Estimates, from a fitted model

Table. ML-estimated total thermal conductivity [W m⁻¹ K⁻¹].
ScNiAs: 5.4
tetragonal LaPd<sub>4</sub>As<sub>2</sub> (P4<sub>2</sub>/mnm): 8
TlIrSe<sub>2</sub>O<sub>7</sub>: 1.9
GaSi<sub>2</sub>HO<sub>6</sub>: 4.7
cubic GdNiSb (F-43m): 2.6
KGd(TeO<sub>4</sub>)<sub>2</sub>: 2.8
Cu<sub>3</sub>NbS<sub>3.94</sub>Se<sub>0.06</sub>: 3.8
Ca0.1Mg0.9S (Fm-3m): 4.2
orthorhombic TlGaF<sub>4</sub> (Pnma): 1.3
ZnAsS<sub>3</sub>: 1.5
In<sub>6</sub>Ag<sub>5</sub>B<sub>3</sub>Te<sub>16</sub>: 0.75
GaP<sub>0.1</sub>Sb<sub>0.9</sub>: 10
Ho<sub>2</sub>Pt<sub>2</sub>O<sub>7</sub>: 5.8
TlPO<sub>2</sub>: 2.1
CoAs0.15P2.85: 19
Ag0.08Na0.92SbSe2: 0.68
Mg<sub>4</sub>Mn<sub>2</sub>SiSe<sub>2</sub>S<sub>6</sub>: 1.7
MgFe: 25
LuSbIr: 9
ZrTi4Se3O7: 2.9
Gd<sub>15</sub>Mg<sub>2</sub>Ag<sub>3</sub>HgTe<sub>27</sub>: 0.76
Sm<sub>2.98</sub>Pb<sub>0.02</sub>Co<sub>5</sub>O<sub>12</sub>: 5.1
ZnSnP<sub>0.3</sub>As<sub>1.7</sub>: 2.5
CdSn0.2Ge0.8As2: 3.4